Properties predicted by machine learning for known or invented materials (not first-principles results).

Crystal; Symmetry; Case; Functional; Remark; Result
Ag₂GaAlS₄; I4̄; Ni substituting for Ga (Ni(Ga)), in the growth environment that most promotes this defect; ML-r²SCAN with HSE06 band edges; further charges may be stable; formation energy E_f of the defect with charge 0 for a Fermi level at the top of the valence band 0.76 eV
TiCuZnGa; Pmmm; -; ML-r²SCAN; -; Young modulus 162 GPa
Fd-3m ZrMo2(110) on Pnna GeAsSe(001); -; -; ML-r²SCAN+rVV10; -; minimum interfacial distance 2.47 Å
CoTh₂S₅; C2/c; -; ML-r²SCAN and HSE06; -; birefringence magnitude 0.098